Estimates for ideal, clean interfaces

Within estimated r²SCAN+rVV10, P63/mmc CuS(0001) on P63/mmc Al5C3N(0001) (remark: this method failed a lab check: work of separation) is found to have an ideal work of separation (W_sep) of 1.1 J/m^2.
Within estimated r²SCAN+rVV10, a film of ScSb(100) [Fm-3m] on GaN(100) [F-43m] (remark: this method failed a lab check: work of separation) is found to have an ideal work of separation (W_sep) of 2.4 J/m^2.
a film of Ta3B2(110) [P4/mbm] on V(100) [Im-3m] was studied in estimated r²SCAN+rVV10, where its ideal work of separation (W_sep) equals 5.7 J/m^2.
Within estimated r²SCAN+rVV10, a film of Hf(10-11) [P63/mmc] on CaTi2O4(001) [Cmcm] is found to have an ideal work of separation (W_sep) of 2.8 J/m^2.